Surrogate-model predictions for known or invented materials (not calculations).

- ErAuIn [P-62m]: ML-r2SCAN meta-GGA ωp 3.53 eV